Estimated by a model fitted to DFT

1. ZnTe [F-43m], Au on interstitial sites, q = +1, zinc-blende: surrogate r2SCAN long-range migration barrier 0.38 eV
2. bulk 2H-WSe2, Be_W-Cl_i complex: ML-estimated HSE06 pair binding energy (Be_W(-1) + Cl_i(+1) → Be_W–Cl_i(0)) 1.6 eV
3. TiC [Fm-3m], Br migration by the vacancy mechanism, rock-salt, on Ti's site, paired with a vacancy of Ti: ML-estimated r2SCAN migration barrier 4.92 eV
4. monoclinic ZrO2, V_O-F_i complex: surrogate HSE06 equilibrium binding energy at the conduction band's bottom 0.51 eV
5. zinc-blende AlAs, interstitial C atoms with charge +2: ML-predicted r2SCAN migration enthalpy 0.98 eV
6. bixbyite In2O3 [Ia-3], hafnium replacing an indium atom paired with tungsten substituting for indium: ML-HSE06 energy released by the reaction Hf_In(+1) + W_In(+3) → Hf_In–W_In(+4) -0.91 eV
7. alpha-quartz SiO2 [P3221], N_O-O_i pair: ML-HSE06 binding energy for N_O(+1) + O_i(+1) → N_O–O_i(+2) 1.85 eV
8. zinc-blende GaSb, complex of substitutional phosphorus on the gallium sublattice and a Sb_i interstitial: estimated HSE06 binding energy with the Fermi level at the valence band's top 0.35 eV